{"formula": "Ge0.6875Si0.3125/Ge0.625Si0.375 (substrate: Si(001))", "xc": "ML-HSE06 with spin–orbit coupling", "remark": "this method failed a lab check", "hole barrier from Si0.3125Ge0.6875 into Si0.375Ge0.625 [eV]": 0.07}
{"formula": "β-Al0.25In0.5Ga1.25O3/β-Ga1.25Al0.75O3 (substrate: β-Ga2O3(010))", "xc": "an ML model of a dielectric-dependent hybrid with spin–orbit coupling", "remark": "this method failed a lab check", "electron barrier from β-Al0.25In0.5Ga1.25O3 into β-Al0.75Ga1.25O3 [eV]": 1.09}
{"formula": "a-Al0.8B0.2O0.6N0.6/MoS2 monolayer", "xc": "ML-r2SCAN with hybrid band edges", "remark": "a learned potential made the glass; this method failed a lab check", "electron barrier from MoS2 into Al0.8B0.2O0.6N0.6 [eV]": 2.03}
{"formula": "cubic CaF2 (111)/tetragonal MgGeP2 (100) heterojunction", "xc": "ML-r2SCAN+rVV10 with HSE06 band edges", "hole barrier from CaF2 into MgGeP2 [eV]": -5.27}
{"formula": "(100) zinc-blende SnSi surface", "xc": "ML-r2SCAN", "IP [eV]": 4.77}
{"formula": "Ti3Co on a-ZrO2", "xc": "ML-r2SCAN", "remark": "a learned potential made the glass", "unrelaxed work of separation [J/m²]": 4.21}
{"formula": "DyCuGeAs", "sg": "P4/nmm", "xc": "ML-r2SCAN+rVV10", "shear modulus μ [GPa]": 54}
{"formula": "CsIO4", "sg": "I41/a", "case": "O vacancy", "xc": "ML-r2SCAN with HSE06 band edges", "remark": "further charges may be stable", "E(+1/0) - E_VBM [eV]": 1.29}
{"formula": "AgAuS4", "sg": "P2/c", "xc": "ML-r2SCAN+rVV10", "remark": "without LO-TO splitting", "highest Γ-point phonon frequency [1/cm]": 481}
{"formula": "(111) LiLa2Cr3Sb3C2 surface", "sg": "Amm2", "xc": "ML-RPBE", "N adsorption energy (RPBE) [eV]": -0.71}
{"formula": "(11-3) NaAu(IO3)4 surface", "sg": "P21/c", "xc": "ML-RPBE", "RPBE-calculated adsorption energy E_ads for OOH [eV]": 4.67}
{"formula": "(110) RhB2 surface", "sg": "Fd-3m", "xc": "ML-r2SCAN", "work function φ [eV]": 4.91}
{"formula": "Dy3Cu7Be2", "sg": "R-3m", "xc": "ML-r2SCAN", "shear modulus μ [GPa]": 40.9}
{"formula": "Na2NpPuN4", "sg": "P2/m", "xc": "ML-r2SCAN", "bulk modulus [GPa]": 92}
{"formula": "(10-11) Mg2Rh3P surface", "sg": "R-3m", "xc": "ML-r2SCAN", "work function φ [eV]": 3.54}
{"formula": "zinc-blende strontium monotelluride", "case": "tellurium vacancy migration, ion charge: -2, path: the easiest", "xc": "ML-HSE06 on a learned potential's paths", "Em [eV]": 0.72}
{"formula": "a-Ge19S54Te27", "xc": "ML-r2SCAN+D3", "remark": "a learned potential made the glass", "formation energy per atom [eV/atom]": -0.11}
{"formula": "cobalt mononitride (CoN)", "sg": "P42/mnm", "xc": "ML-r2SCAN", "bulk modulus [GPa]": 177}
{"formula": "a-Ge12S22Se66", "xc": "ML-r2SCAN+D3", "remark": "a learned potential made the glass", "formation energy per atom [eV/atom]": -0.01}
{"formula": "K2NpCu4WO11", "sg": "P21/c", "xc": "ML-r2SCAN+U", "enthalpy of formation [eV/atom]": -1.76}
{"formula": "(100) NiCuPt surface", "sg": "Pnma", "xc": "ML-r2SCAN", "work function φ [eV]": 4.83}
{"formula": "TiNbSbO6", "sg": "P-1", "xc": "ML-r2SCAN+U", "enthalpy of formation [eV/atom]": -2.66}
{"formula": "Al3Sc(111) on BAs(110) (zinc blende structure)", "xc": "ML-r2SCAN+rVV10 with HSE06 band edges", "n-type Schottky barrier [eV]": 1.43}
{"formula": "In0.1875Ga0.8125As0.75P0.25/Al0.8125Ga0.1875As0.5625P0.4375 (substrate: Al0.5Ga0.5As(001))", "xc": "ML-HSE06 with spin–orbit coupling", "remark": "this method failed a lab check", "hole barrier from In0.1875Ga0.8125As0.75P0.25 into Al0.8125Ga0.1875As0.5625P0.4375 [eV]": 0.53}